Machine-learning estimates for known or invented materials (not calculations)

With ML-r²SCAN, we obtain for VAlSb [Fddd, No. 70] an estimated band gap of 0.0 eV.